Machine-learning estimates, not calculations

* alpha-Al2O3, As_Al-F_O complex: surrogate HSE06 (remark: shallow levels aren't counted) E(-3/-4) − E_VBM 7.84 eV
* m-HfO2, nearest-neighbour configuration of the Cu interstitial and Al at a site normally held by Hf: ML-predicted HSE06 (remark: shallow levels aren't counted) thermodynamic +2/+1 level above the valence band 0.81 eV
* 4H-SiC, Ca_Si-S_C complex: ML-estimated HSE06 (remark: shallow levels aren't counted) ε(+1/0) above the valence band maximum 0.62 eV
* Hf0.5Zr0.5O2 in hafnia's polar orthorhombic form, with Hf and Zr in alternate (001) planes, Re_Hf-Si_Hf complex: ML-estimated HSE06 (remark: shallow levels aren't counted) +1/0 level, VBM-referenced 3.86 eV
* quartz-type GeO2, As on O's site next to Hf on Ge's site: ML-predicted HSE06 (remark: shallow levels aren't counted) transition level above valence band (+3/+2) 1.25 eV
* monoclinic ZrO2 (P21/c), Mg on Zr's site next to W on Zr's site: ML-HSE06 (remark: shallow levels aren't counted) -2/-3 ionization level above the VBM 5.16 eV
* zinc-blende GaAs, substitutional Cl on the As site as a nearest neighbour of a single Ga vacancy: ML-predicted HSE06 (remark: shallow levels aren't counted) thermodynamic +1/0 level above the valence band 0.1 eV
* diamond cubic Si (Fd-3m), Ag on Si's site next to In on Si's site: ML-HSE06 (remark: shallow levels aren't counted) ε(+1/0) referenced to the valence band edge 0.17 eV
* monoclinic Ga2O3, Al on Ga's site next to N on O's site: ML-HSE06 (remark: shallow levels aren't counted) (+3/+2) level measured from the valence band maximum 0.88 eV
* zincite (ZnO), interstitial Ni atom directly beside substitutional Ti on the Zn site: estimated HSE06 (remark: shallow levels aren't counted) ε(+3/+2) − E_V 1.15 eV
* HfSiO4 (I41/amd), V_Si vacancy beside Sn at a Hf site: ML-predicted HSE06 (remark: shallow levels aren't counted) transition level above valence band (+1/0) 0.59 eV
* wurtzite GaN, O_N-Li_i complex: ML-estimated HSE06 (remark: shallow levels aren't counted) ε(+2/0) − E_V 3.09 eV
* rhombohedral LaAlO3, Ta_La substitutional defect and substitutional Mo on the La site side by side: ML-predicted HSE06 (remark: shallow levels aren't counted) energy of the +1/0 transition above the valence band top 4.28 eV
* bixbyite In2O3 (Ia-3), Be replacing an In atom paired with an O vacancy: surrogate HSE06 (remark: shallow levels aren't counted) transition level above valence band (+2/+1) 0.52 eV
* quartz (SiO2) (P3221), Hf on Si's site next to Sr on Si's site: ML-HSE06 (remark: shallow levels aren't counted) transition level above valence band (+1/0) 0.97 eV
* diamond-cubic Ge (Fd-3m), C_Ge-Sb_Ge complex: ML-HSE06 (remark: shallow levels aren't counted) thermodynamic charge transition level (+1/0) from the valence band 0.64 eV
* molybdenite (MoS2) (P63/mmc), Cl on S's site next to interstitial Cl: ML-estimated HSE06 (remark: shallow levels aren't counted) ε(+1/0) − E_V 0.52 eV
* InGaZnO4 (P2/m), La_In-O_i pair, an ordered alloy: surrogate HSE06 (remark: shallow levels aren't counted) transition level above valence band (+2/+1) 0.28 eV
* h-BN (P63/mmc), Ge_B-Sr_B pair: surrogate HSE06 (remark: shallow levels aren't counted) transition level above valence band (+2/+1) 0.7 eV
* wurtzite AlN (P63mc), Mn_Al-V_N complex: estimated HSE06 (remark: shallow levels aren't counted) E(+1/0) − E_VBM 1.74 eV
* 2H-WSe2, Re_W substitution beside F substituting for Se: surrogate HSE06 (remark: shallow levels aren't counted) ε(+2/+1) referenced to the valence band edge 0.23 eV